| compound | space group | case | theory | remark | result |
|---|---|---|---|---|---|
| Pb2Ta2O7 | Cmc21, #36 | - | ML-HSE06 hybrid DFT | - | predicted band gap Eg 3.7 eV |
| BaZrS3 | Pnma, #62 | praseodymium incorporated on the barium sublattice (PrBa) | ML-HSE06 hybrid DFT | further charges may be stable; 4f levels left out | E(+1/0) - E_VBM 1.8 eV |